Estimates, from a fitted model

# ML-estimated band-gap energy [electronvolts]; ML-estimated volume per atom [Å³]; ML-estimated formation energy [eV/atom]; ML-estimated melting point [K]; ML-estimated Debye temperature [kelvin]
K2SrNb2O7: 3.40, 14.48, -2.9, 1665, 446
P4Tc2Si: 0.59, 14.55, -0.55, 1730, 586
K3Te3AsO13: 3.20, 15.18, -1.5, 1092, 330
MgCdSiSe4: 2.80, 25.4, -0.9, 1212, 223
MnC2S1.4O0.6N2: 4.23, 17.71, -0.23, 744, 256
GdAl0.85Ga0.15O3: 6.76, 10.58, -3.6, 2132, 572
MnMoH3O8: 2.26, 11.99, -1.3, 547, 301
LaSb7S12: 1.50, 24.6, -0.53, 950, 225
LaTlNi3Te5O18: 2.97, 13.33, -1.5, 1377, 371
Tl2Mn1.4Co0.6O7: 1.46, 11.61, -1.3, 1281, 327
Hf3Co3Ge2I26: 1.75, 38.0, -0.62, 666, 113
YNd(SbO4)2: 4.02, 13.31, -2.7, 1977, 428
CaGd2NiO5: 2.86, 12.77, -3.1, 2278, 387
LiNiP0.5As0.5O4: 4.44, 10.23, -2.0, 1473, 568
IrTeO3: 2.18, 12.81, -1.0, 1346, 329
SiH6AuF4N3 (R3m): 3.35, 10.22, -1.1, 438, 264